Surrogate-model predictions for real and hypothetical materials (not first-principles results).

[ML-r²SCAN] Zn₂La (space group P6₃/mmc), (La_Zn + Zn_La) defect complex, charge: 0: site-exchange energy for two neighboring atoms = 1.94 eV
[ML-r²SCAN] LiPbF3 (space group R3c), F and Pb on each other's sites, charge: 0: site-exchange energy for two neighboring atoms = 3.88 eV
[ML-r²SCAN] La2U2O9 (space group P-1), La and U on each other's sites, charge: 0: site-exchange energy for two neighboring atoms = 2.67 eV
[ML-r²SCAN] Al₄Ga₃AgSr₂ (space group P-4m2), (Ag_Ga + Ga_Ag) defect complex, charge: 0: site-exchange energy for two neighboring atoms = -0.07 eV
[ML-r2SCAN+rVV10] ordered Sb₂Se₁.₅S₁.₅ (space group P2₁/m), (S_Se + Se_S) defect complex, charge: 0: site-exchange energy for two neighboring atoms = -0.04 eV
[ML-r²SCAN] Ni₂₀Mg₃B₆ (space group Fm-3m), (Mg_Ni + Ni_Mg) defect complex, charge: 0: site-exchange energy for two neighboring atoms = 0.86 eV
[ML-r²SCAN] Sm₂SeF₄ (space group C2/c), (F_Se + Se_F) defect complex, charge: 0: site-exchange energy for two neighboring atoms = 2.64 eV
[ML-r2SCAN+U] FeRh2IrO8 (space group Cmmm), Ir and Rh on each other's sites, charge: 0: site-exchange energy for two neighboring atoms = 0.04 eV